Machine-learning estimates for materials that may not exist (not first-principles results):

formula  space group  system  method  remark  result
CsRbPbAu  I41/a  -  ML-r2SCAN  -  K_0 12.6 GPa
Ga8C3N4  R-3m  (0001)-oriented surface  ML-r2SCAN  -  surface energy 0.68 J/m²
ZrAg/H-terminated diamond(110) stack  -  -  ML-r2SCAN with HSE06 band edges  this method failed a lab check  Schottky barrier Φ_n 4.90 eV
monolayer BiOCl on NiAl(110)  -  -  ML-r2SCAN+rVV10 with HSE06 band edges  this method failed a lab check  Schottky barrier Φ_n -0.01 eV
F-43m CdSe(100)/Amm2 BaTiO3(010) heterointerface  -  -  ML-r2SCAN+rVV10 with HSE06 band edges  -  VBM of CdSe relative to BaTiO3 1.81 eV
Ama2 Sr2SnS4(100) contacted by Fm-3m Pd(100)  -  -  ML-r2SCAN+rVV10 with HSE06 band edges  this method failed a lab check  Schottky barrier Φ_n 1.19 eV
Fm-3m CaO(100) contacted by Pm-3m PrMg(100)  -  -  ML-r2SCAN+rVV10 with HSE06 band edges  this method failed a lab check; 4f levels left out  Schottky barrier Φ_n 0.94 eV
TaP4S6Cl5  P-1  -  ML-r2SCAN+rVV10  -  effective mass of electrons 7.8 m_e
non-crystalline 45.6SnO2–18.4In2O3–27.8ZnO–8.2Ga2O3 (mol%)  -  -  ML-r2SCAN  a learned potential made the glass  static relative permittivity ε_r 14.8
Ag2GeI6O18  R-3  at 300 kelvin  ML-r2SCAN  -  isotopically pure lattice thermal conductivity 1.17 W m⁻¹ K⁻¹
monolayer phosphorene on TiSe2  -  -  ML-r2SCAN+rVV10  -  unrelaxed work of separation W_sep 0.29 J/m²
Ti2LiK3S6  C2/m  -  ML-r2SCAN  -  effective mass of electrons 1.98 m_e
Zr(0001)/ZrO2(111) (baddeleyite type) stack  -  -  ML-r2SCAN+rVV10  this method failed a lab check  separation work 2.34 J/m²
Nb(110)/ML PtTe2 junction  -  -  ML-r2SCAN+rVV10  -  unrelaxed work of separation W_sep 2.02 J/m²
SrNaSb  Pnma  -  ML-r2SCAN  -  optical dielectric constant calculated with r2SCAN 7.79
TaFe8Co4B12Mo3  Cmm2  (100)-oriented surface  ML-r2SCAN  -  work function φ 4.58 eV
SAgB2  P-3m1  -  ML-r2SCAN  -  K_0 84 GPa
amorphous Si72La22P6  -  -  ML-r2SCAN  a learned potential made the glass  formation energy -0.28 eV atom⁻¹
Y(0001) on In2O3(11−20) (corundum structure)  -  -  ML-r2SCAN+rVV10 with HSE06 band edges  -  Schottky barrier Φ_n -0.68 eV
Ag2SrS2O6  P1  -  ML-r2SCAN  -  formation energy -1.54 eV atom⁻¹
Cd4MgS5  I-4  Li(Cd)  ML-HSE06  further charges may be stable  charge-state transition level (0/-1) referenced to the VBM 0.36 eV
non-crystalline 60Lu2O3–40TiO2 (mol%)  -  -  ML-r2SCAN+rVV10  a learned potential made the glass  Young's modulus 122 GPa
Bi4Zn  P4_12_12  -  ML-r2SCAN+rVV10  -  formation energy 0.09 eV atom⁻¹
Ru3GaGe2  P6/mmm  (0001) surface  ML-RPBE  -  H adsorption energy (RPBE) -0.48 eV
a-Al2O3 with a largely disordered MgRu overlayer, with 7 O/nm² at the interface  -  -  ML-r2SCAN  a learned potential made the glass  unrelaxed work of separation 3.57 J/m²
BeSiAsP  P-1  -  ML-r2SCAN  -  high-frequency relative permittivity 9.3
non-crystalline 87ZrO2–7TeO2–6GeO2 (mol%)  -  -  ML-r2SCAN+rVV10  a learned potential made the glass  formation energy -3.37 eV atom⁻¹
Zn2CdCs2O4  C2/m  (021)-oriented surface, from the bulk band edges  ML-r2SCAN  -  ionization potential (IP) 3.49 eV
Pn-3m Cu2O(110) contacted by P6/mmm ScB2(0001)  -  -  ML-r2SCAN+rVV10 with HSE06 band edges  this method failed a lab check  Schottky barrier Φ_n 0.71 eV
amorphous Pt56Hf44 oxide  -  -  ML-r2SCAN  a learned potential made the glass  static relative permittivity ε_r 15.7
Rh4RuLa2B4  Fmmm  neutral Va(Rh), rhodium chemical potential at its upper limit  ML-r2SCAN  -  energy of formation 3.12 eV
stack with a mixed oxide of niobium (75%) and lutetium (25%) between amorphous SiO2 and amorphous HfO2  -  -  ML-r2SCAN  a learned potential made the glass; this method failed a lab check; the HfO2 is largely crystalline  threshold voltage shift -0.095 V